At the ML-GGA-PBEsol level, Fe<sub>8</sub>In<sub>4</sub>YSr<sub>3</sub> in P-1, #2 shows a phonon-limited resistivity at 300 K of 79 μΩ cm.
According to ML-r²SCAN, V<sub>2</sub>Sc<sub>9</sub>Er<sub>3</sub>S<sub>15</sub> in Pm, #6 has a phonon-limited resistivity at 300 K of 80 μΩ cm.
At the ML-r²SCAN level, Hg<sub>5</sub>CN<sub>4</sub> in Immm, #71 shows a phonon-limited resistivity at 300 K of 38.3 μΩ cm.
According to ML-GGA-PBEsol, GdCaSb<sub>2</sub> in P-3m1, #164 has a phonon-limited resistivity at 300 K of 36.5 μΩ cm.